These calculated values have been blurred a little, so none is exact.

Applied to B on Si's site next to S on Si's site in diamond cubic Si (Fd-3m), approximate r2SCAN gives the lowest energy found relative to the nearest pair (charge +1, 3.85 Å apart) as -0.1 eV.
Our approximate HSE06 estimate of the partition energy (inside GaAs less inside Ge) for Na as an interstitial at the interface of GaAs on Ge(001) (1.55×10¹⁴ per cm²) is about 0.09 eV.
Next is Mn substituting for Al, Ga or In at the In0.5Al0.5P/In0.5Ga0.5P(001) interface (1.55×10¹⁴ cm⁻²), where approximate HSE06 puts the partition energy (inside In0.5Al0.5P less inside In0.5Ga0.5P) at about 0.0 eV.
Approximate r2SCAN+rVV10 unrelaxed work of separation for Ag(110)/single-layer PdS2: about 0.81 J/m².
Turning to Sn4As3 on AlGaN2(0001) (remark: this method failed its lab check), the approximate r2SCAN with HSE06 band edges hole barrier amounts to 3.44 eV.
For the segregation energy from the bulk of substitutional As on Si site 1 of plane 1, with 4 Si nearest neighbors, in sample 1 of an amorphous Pt0.50Si0.50 contact to Si, approximate r2SCAN (VASP, unrelaxed, k points: 2, spin orbit: False) yields -0.66 eV.
